Crystal  Symmetry  Case  Functional  Result
La<sub>4</sub>O<sub>9</sub>Ra<sub>3</sub>  R3  -  ML-r2SCAN shifted to the HSE06 gap  refractive index at 589 nm (E ⊥ c) 1.99
BO<sub>5</sub>TiY  Pmmn  -  ML-r2SCAN+U  magnetization M 0.000 μ_B/atom
Ba<sub>2</sub>Co<sub>7</sub>Sb<sub>7</sub>Se<sub>7</sub>Te<sub>3</sub>  P1  T = 300 K  ML-r²SCAN  lattice thermal conductivity of a polycrystal with 100 nm grains 1.54 W/m-K
Rb4PbSnGe2  R32  -  ML-r2SCAN+rVV10 shifted to the HSE06 gap  n (E ∥ c, λ = 589 nm) 3.99
Sm2Mo2O7  I41/a  -  ML-r2SCAN+U  separation of the two highest valence bands in the VBM spin channel 0.011 eV
Ca<sub>2</sub>GaNNiP<sub>2</sub>  I4/mmm  -  ML-r²SCAN  Weiss temperature θ<sub>W</sub> 25 K
Ni<sub>7</sub>O<sub>48</sub>RhSr<sub>24</sub>  P1  -  ML-r²SCAN  largest site-resolved magnetic moment 1.04 Bohr magnetons
CuPtSb<sub>2</sub>Tm  P4/nmm  -  ML-r²SCAN  width of the photon-energy range with hyperbolic dispersion 0.000 eV
Al<sub>2</sub>S<sub>4</sub>Sr  Cccm  -  ML-r2SCAN+rVV10  incompressibility K 39 GPa
Cu3LuO4  I-42m  -  ML-r²SCAN  reflectivity at 650 nm 11.9 %
Cu<sub>2</sub>Sr  P-3m1  -  ML-r²SCAN  magnetization M 0.000 μ_B/atom
GdNb<sub>8</sub>Pd<sub>2</sub>Ta<sub>6</sub>  P3m1  -  ML-r²SCAN  A^U 0.102
C<sub>16</sub>H<sub>6</sub>O<sub>8</sub>Ba<sub>2</sub>  C2/m  -  ML-r2SCAN+rVV10 and r2SCAN  strongest IR peak position 1892 cm-1
Ag<sub>6</sub>Ba<sub>5</sub>P<sub>4</sub>Rh<sub>5</sub>  Fmmm  -  ML-r²SCAN  α<sub>s</sub> (opaque sample) 51.1 %
Ag<sub>2</sub>Y  Imma  -  ML-r²SCAN  (ρλ)_max (worst transport axis) 18.1 ×10⁻¹⁶ Ω m²
Al<sub>4</sub>Ga<sub>4</sub>HC<sub>3</sub>N  C2/m  -  ML-r²SCAN  density of states at the Fermi energy 0.108 per eV per atom
Ge<sub>8</sub>Ir<sub>40</sub>Mg<sub>12</sub>Y<sub>5</sub>  I4/mmm  -  ML-r²SCAN  average interband dielectric loss factor ε″ over the 800–2500 nm band 47.7
Cu<sub>3</sub>KSSe  P3m1  -  ML-r2SCAN+rVV10 shifted to the HSE06 gap  refractive index at 589 nm (E ⊥ c) 2.70
Ba1 Ni1 O4 Y1  #63  -  ML-r2SCAN+U  largest site-resolved magnetic moment 1.26 Bohr magnetons
P<sub>3</sub>Pt<sub>4</sub>Y<sub>2</sub>  I-4m2  -  ML-r²SCAN  DOS at E<sub>F</sub> with SOC 0.266 per eV per atom
CH<sub>8</sub>BP  Pnma  -  ML-r2SCAN + SOC  SOC-induced conduction-band spin splitting 0.0 meV
CHoRh<sub>3</sub>  Pm-3m  -  ML-r²SCAN  Debye velocity 3.08 km/s
NaCaPd2Si  C2  -  ML-r²SCAN  ρ<sub>0λ</sub> product 31.1 ×10⁻¹⁶ Ω m²
Mg30CoVO32  P4/mmm  -  ML-r2SCAN+U  effective hole mass along the crystallographic c axis 15.1 mₑ